Estimates, from a fitted model

compound | ML-estimated bulk modulus [GPa]
Mg₀.₃₉Fe₀.₆₁O is 160
PCr₀.₁V₅.₉Sb₈ is 100
GaH₃ is 9
Tm₀.₈Dy₀.₂Al₂ is 90
Ge₃Al₂Si₃O₁₂ is 90
EuH is 28
Ir₂Cd₂O₇ is 200
CdCu is 100
SiAg₈O₆ is 80
Nb0.31F0.69P is 28
Rb₂Te₃Co₂ is 22
MnZn₃N₇ is 66
Ni₂Mo₃C₀.₄₉N₀.₅₁ is 340
La2Sn1.84Ge0.16O7 is 190
Ir₀.₄Rh₀.₆ is 300
Ga₅Zr₄Se₂ is 110
TaCeBa₂O₆ (Fm3̄m) is 130
AlHf₃Si is 130
Rh₀.₉₂Ga₀.₀₈NbO₄ is 220
Sn₇Mn₄ is 60
Co₀.₅₄Ir₀.₄₆O₂ is 210
IF₃ is 13
Zr₀.₆Ta₀.₄C is 260
Fe2O9F9 (P63/m) is 12